Neural-network predictions for possibly hypothetical materials (not calculations)

We ran ML-r²SCAN+rVV10 with HSE06 band edges on monolayer BiOCl on TaSe2 (remark: this method failed a lab check) and found that its n-type barrier height is 0.93 eV.
We ran ML-HSE06 + spin-orbit coupling on an AlAs1−xSbx (x = 0.125)/In0.25Al0.6875Ga0.0625As heterostructure, strained to InP (110) (remark: this method failed a lab check) and found that its conduction-band offset (second layer minus the first layer) is -0.09 eV.
When orthorhombic Y4BiNTe (Cmcm, No. 63) is calculated with ML-r²SCAN+rVV10, the estimated energy band gap is 0.00 eV.
We ran ML-r²SCAN and r²SCAN+rVV10 on triclinic RbKSnSe3 (P-1, No. 2) and found that its ε∞ is 4.21.
We ran ML-DFT-HSE06 on tetragonal HfTiCN (P4/nmm, No. 129) and found that its E_form is -1.46 eV atom⁻¹.
We ran ML-DFT-r2SCAN on orthorhombic Ca3Al2Cl12 (Pnnm, No. 58) (remark: without LO-TO splitting) and found that its ω_max(Γ) is 508 cm⁻¹.
When trigonal cadmium hydroxide bromide (Cd(OH)Br) (P-3m1, No. 164) is calculated with ML-r²SCAN, quasi-harmonic to first order, the direction-averaged linear expansion coefficient αL(300 K) computed with the r2SCAN functional is 19.3 ppm/K.
When a Bi(0001) contact to BiOBr monolayer is calculated with ML-r²SCAN+rVV10, the unrelaxed work of separation W_sep is 0.27 J/m2.
When hexagonal Li2CdGeO4 (P-6m2, No. 187) is calculated with ML-DFT-r2SCAN (remark: without LO-TO splitting), the ω_max(Γ) is 757 cm⁻¹.
When a (101)-oriented surface of tetragonal Ra2ZnSi2O7 (P-421m, No. 113) is calculated with ML-r²SCAN+rVV10, the specific surface energy is 1.02 J/m2.
We ran ML-DFT-r2SCAN on TaRu on In2AsP(001) and found that its interfacial energy per unit area (γ_int) is 0.36 J/m2.
We ran ML-r²SCAN+rVV10 on a Zn(10-10) contact to arsenene monolayer and found that its unrelaxed work of separation W_sep is 0.41 J/m2.
We ran ML-DFT-r2SCAN on a (100)-oriented surface of orthorhombic AuNiAl (Amm2, No. 38) and found that its adsorption energy E_ads of F at the r2SCAN level is -1.06 eV.
We ran ML-r²SCAN+rVV10 on rhombohedral TlAcSe2 (R-3m, No. 166) and found that its hole eff. mass is 0.37 m0.
When a (001)-oriented surface of monoclinic La3AsSe3 (P21/m, No. 11) is calculated with ML-RPBE, the ΔE_OH* (RPBE) is 0.29 eV.
We ran ML-r²SCAN+U on triclinic Dy2Ni(SO4)2(TeO3)2 (P-1, No. 2) (absolute temperature 300 K) and found that its monoisotopic lattice thermal conductivity is 1.71 W/mK.